formula & space group & theory & remark & result \\
\hline
LaCa2SbO6 & C2/c, No. 15 & ML-PBEsol+U & - & low-frequency dielectric constant 19 \\
melt-quenched amorphous P2O5–SiO2 (57.5 mol% P2O5, 42.5 mol% SiO2) & - & ML-r²SCAN+rVV10 & a learned potential made the glass & elastic modulus 55 GPa \\
GdLuAcO3N & Pnma & ML-HSEsol & - & estimated energy band gap 2.7 eV \\
PdNiF6 & R-3, No. 148 & ML-r²SCAN+U and HSE06 & - & low-frequency dielectric constant 5.1 \\